Estimated by a model fitted to DFT

interface between Hf(0001) and GaN(11−20) by ML-predicted r2SCAN+rVV10 (remark: this method failed its lab check) -> work of separation 3.27 J/m²